HfO(NO4) (Cc); ML-r2SCAN+U shifted to the HSE06 gap; photon energy hν at the 10 per micron onset of direct absorption 4.12 eV